Machine-learning estimates (not first-principles results).

hexagonal tungsten disulfide (0001) on top of α-GaF3(10-14) | ML-r2SCAN+rVV10 with HSE06 band edges | electron barrier from GaF3 into WS2 0.86 eV
monoclinic PtLa4N2Te2 (C2/m) | ML-r2SCAN+SOC | coefficient α of the SOC-induced valence-band spin splitting 0.0000 eV Å
Ba9Mn2Te5S6 (P4/m) | ML-r2SCAN and r2SCAN+rVV10 | n 2.36
tetragonal AgAlTa3 (I4mm) | ML-r²SCAN | interband part of Im ε(ω) at a photon energy of 1.5 eV 27.0